Formula & Space group & Case & Functional & Remark & Result \\
\hline
Pt$_{2}$Te$_{3}$(0001) with a CdCN$_{2}$(01$\bar{1}$2) overlayer & - & - & ML-r2SCAN+rVV10 & this method failed a lab check & ideal work of separation (W$_{sep}$) 0.42 J/m^2 \\
rhombohedral Al$_{4}$SiC$_{2}$ & No. 166 & - & ML-r2SCAN & - & predicted VBM–CBM gap 0.00 eV \\
LiSrMgSiN3 & C2/m & - & ML-r2SCAN+rVV10 & - & compression modulus 112 GPa \\
tetragonal Zr$_{2}$TaNb$_{4}$CN$_{7}$ & No. 139 & - & ML-HSE06 & - & predicted VBM–CBM gap 0.00 eV \\
trigonal AlWO$_{5}$ & No. 147 & - & ML-HSE06 & - & predicted VBM–CBM gap 2.50 eV \\
amorphous P$_{0.6}$Hf$_{0.4}$O$_{2.3}$/InAlAs$_{2}$ & - & - & ML-r2SCAN with hybrid band edges & a learned potential made the glass; this method failed a lab check & conduction band step from InAlAs$_{2}$ to P$_{0.6}$Hf$_{0.4}$O$_{2.3}$ 2.95 eV \\
Fe$_{3}$N on top of Si(110) & - & - & ML-r2SCAN with HSE06 band edges & this method failed a lab check & Schottky barrier to the conduction band 0.44 eV \\
monoclinic Na$_{2}$CdSiTeS$_{3}$ & No. 8 & substitutional germanium impurity at the tellurium site & an ML model of the study of a defect (r2SCAN, against HSE06's band edges) & further charges may be stable & ΔE$_{f}$ of the defect at midgap under optimal growth conditions for its formation 1.79 eV \\
bcc V & - & Si at infinite dilution & ML-r2SCAN & - & solution energy relative to the elemental solute -1.56 eV \\
Sr2Fe6O11 & P321 & - & ML-r2SCAN+U & - & E$_{f}$ -2.03 eV per atom \\
1L-MoSi$_{2}$N$_{4}$/ZrTe$_{2}$ interface & - & - & ML-r2SCAN+rVV10 with HSE06 band edges & this method failed a lab check & Schottky barrier to the conduction band 1.37 eV \\
tetragonal Li$_{2}$BaSnS$_{4}$ & No. 121 & - & ML-G0W0 with spin-orbit coupling & - & predicted VBM–CBM gap 4.14 eV \\